Machine-learning estimates for real and hypothetical materials:

| formula | symmetry | theory | formation energy [eV per atom] |
|---|---|---|---|
| Os₈W₃Ti | P6̄m2 | ML-r²SCAN | -0.10 |
| Na₃Zr₃Te₄As₄Rh₇ | I4̄3d | ML-r²SCAN | -0.75 |